Within ML-r2SCAN meta-GGA, Cu1 In15 O24 in C2, monoclinic is found to have an estimated band gap of 0.93 eV.
B2 Ge1 S4 in Cccm, orthorhombic was studied in ML-HSE06+D3, where its estimated band gap equals 2.38 eV.
A N dopant on an O site in I6 Li2 O18 Pt1 in P3, trigonal was studied in ML-r2SCAN with HSE06 band edges (remark: further charges may be stable), where its transition level above valence band (0/-1) equals 2.25 eV.
The (301) surface of ZrTa15Cr2N15 in I4/mmm was studied in an ML model of the study of adsorption in HSE06 (starting from r2SCAN's structures), where its adsorption energy of O by HSE06 equals -1.74 eV.
Within ML-r2SCAN meta-GGA, I2 Sb1 Sc2 in P-3m1, trigonal is found to have an estimated band gap of 0.00 eV.
the N6 Nb2 Ti1 Zr1(11-1) surface in Pc, monoclinic was studied in ML-DFT (PBEsol), where its ionization energy equals 5.64 eV.
the Fe1 Ir2 Mg1(110) surface in Fm-3m, cubic was studied in ML-r2SCAN meta-GGA, where its surface energy equals 2.24 J/m².
A neutral vacancy on the Zn sublattice in Hg2 Mg1 Te5 Zn2 in I-4m2, tetragonal (Zn-rich) was studied in ML-r2SCAN+rVV10, where its formation energy equals 2.27 eV.
glassy W53C42H5 (density 2.197 g/cm³) was studied in ML-r2SCAN+rVV10 (remark: a learned potential made the glass), where its formation energy equals 0.38 eV/atom.
Within ML-r2SCAN meta-GGA, K3 O5 Ru1 in P3121, trigonal is found to have a bulk modulus of 29.6 GPa.
Within ML-r2SCAN meta-GGA, PdSi3 on amorphous HfO2 with 2 O/nm² between them (remark: a learned potential made the glass; this method failed a lab check) is found to have an effective work function of 3.83 eV.
Within ML-r2SCAN meta-GGA, the a-HfO2/Sn3Sc interface (remark: a learned potential made the glass) is found to have a unrelaxed work of separation of 1.68 J/m².